Estimates, from a fitted model

Columns: ML-estimated Vickers hardness [HV]; ML-estimated thermal conductivity κ [W m⁻¹ K⁻¹]
Ti0.92V0.08C | 3200 31.1
ErTl2 | 100 16.6
Hf3Nb7 | 280 16.2
BaLaCuSe3 (Pnma, no. 62) | 220 1.02
Y2Mo2N3 | 1200 11.0
ZrRh3B0.5C0.5 | 746 9.0
TaV8 | 310 20.4
Ba2LiAlC2 | 400 2.33